Estimated by a model fitted to DFT

{"formula": "diamond cubic Si", "sg": "Fd-3m", "case": "F at an interstitial site with substitutional Se on the Si site as its nearest neighbour", "xc": "surrogate HSE06", "defect-pair binding energy for Se_Si(0) + F_i(+1) → Se_Si–F_i(+1) [eV]": 1.49}
{"formula": "HfSiO4", "sg": "I41/amd", "case": "nearest-neighbor pair of a K interstitial and an extra, interstitial Hf atom", "xc": "ML-estimated HSE06", "remark": "shallow levels aren't counted", "transition level above valence band (+4/+3) [eV]": 3.54}
{"formula": "diamond", "case": "nearest-neighbor pair of a Cr_i interstitial and interstitial Cr", "xc": "ML-estimated HSE06", "reaction energy gain for Cr_i(+1) + Cr_i(+2) → Cr_i–Cr_i(+3) [eV]": -0.29}
{"formula": "zinc-blende CdTe", "case": "1NN complex of interstitial F with a vacancy left by a missing Cd atom", "xc": "ML-HSE06", "binding energy (positive if they attract) (between neutral defects) [eV]": 0.59}
{"formula": "wurtzite AlN", "sg": "P63mc", "case": "nearest-neighbor pair of Sc replacing an Al atom and Ca replacing an Al atom", "xc": "ML-estimated HSE06", "binding energy of the neutral pair [eV]": 0.01}
{"formula": "crystalline InGaZnO4, with Ga and Zn ordered in rows", "case": "Na_i defect as a nearest neighbour of Zn occupying one Ga site", "xc": "ML-predicted HSE06", "remark": "shallow levels aren't counted", "charge transition level (+1/0) below the conduction band minimum [eV]": 2.81}
{"formula": "CaF2", "case": "interstitial Au with charge -1, fluorite-type", "xc": "ML-predicted HSE06", "migration barrier [eV]": 1.02}
{"formula": "cubic InP", "sg": "F-43m", "case": "Ti on In's site next to interstitial C", "xc": "surrogate HSE06", "remark": "shallow levels aren't counted", "transition level for 0/-1 relative to the VBM [eV]": 1.15}